At the ML model of a learned potential level, amorphous As37Te63 shows a dens. of 5.5 g/cm^3.
According to an ML model of a learned potential, Sn₀.₃₅Si₀.₀₈Se₀.₅₇ glass has a dens. of 4.8 g/cm^3.
At the ML model of a learned potential level, LaSiOxNy glass (La:Si = 52:48, O:N = 93:7) shows a dens. of 4.7 g/cm^3.
According to an ML model of a learned potential, Ge₀.₂As₀.₂₈Se₀.₂₆S₀.₂₆ glass has a dens. of 3.7 g/cm^3.
At the ML model of a learned potential level, YSiTaOxNy glass (Y:Si:Ta = 48:29:23, O:N = 77:23) shows a dens. of 5.4 g/cm^3.
At the ML model of a learned potential level, Ge₀.₀₉Sb₀.₄₁S₀.₅ glass shows a dens. of 4.2 g/cm^3.
At the ML model of a learned potential level, SiAlYOxNy glass (Si:Al:Y = 58:30:12, O:N = 93:7) shows a dens. of 2.8 g/cm^3.
According to an ML model of a learned potential, Si₀.₉₈Y₀.₀₂O₁.₉₉ glass has a dens. of 2.2 g/cm^3.
At the ML model of a learned potential level, Ga₀.₁₂Ge₀.₄₁Si₀.₀₅Se₀.₄₂ glass shows a dens. of 4.6 g/cm^3.
According to an ML model of a learned potential, BaSiOxNy glass (Ba:Si = 52:48, O:N = 66:34) has a dens. of 4.3 g/cm^3.
According to an ML model of a learned potential, Ga₀.₁Se₀.₀₅S₀.₈₅ glass has a dens. of 2.3 g/cm^3.
At the ML model of a learned potential level, Si₀.₈₃Sc₀.₁₇O₁.₉₁₅ glass shows a dens. of 2.4 g/cm^3.
At the ML model of a learned potential level, GeYLaOxNy glass (Ge:Y:La = 55:32:13, O:N = 64:36) shows a dens. of 4.9 g/cm^3.
According to an ML model of a learned potential, Si₀.₁₅As₀.₂₁S₀.₆₄ glass has a dens. of 2.3 g/cm^3.
At the ML model of a learned potential level, amorphous S71Ti29 oxide shows a dens. of 3.2 g/cm^3.
According to an ML model of a learned potential, Ge₀.₅₃Si₀.₁₁Te₀.₁Se₀.₂₆ glass has a dens. of 4.6 g/cm^3.
According to an ML model of a learned potential, Ga₀.₁As₀.₁Te₀.₁₉Se₀.₆₁ glass has a dens. of 4.7 g/cm^3.
According to an ML model of a learned potential, GeYOxNy glass (Ge:Y = 55:45, O:N = 60:40) has a dens. of 4.7 g/cm^3.
At the ML model of a learned potential level, Ga₀.₅₁Cr₀.₁₇Si₀.₁Se₀.₂₂ glass shows a dens. of 4.5 g/cm^3.
According to an ML model of a learned potential, Ge₀.₁₁As₀.₀₇Te₀.₃₄Se₀.₄₈ glass has a dens. of 4.7 g/cm^3.
At the ML model of a learned potential level, Ge₀.₁₈Se₀.₁₃S₀.₆₉ glass shows a dens. of 2.5 g/cm^3.
According to an ML model of a learned potential, Si₀.₁₁P₀.₂₈S₀.₆₁ glass has a dens. of 2.1 g/cm^3.
At the ML model of a learned potential level, Ge₀.₅₆Y₀.₄₄O₁.₇₈ glass shows a dens. of 4.4 g/cm^3.
At the ML model of a learned potential level, Ge₀.₁₇Si₀.₂₁As₀.₀₉Te₀.₅₃ glass shows a dens. of 4.7 g/cm^3.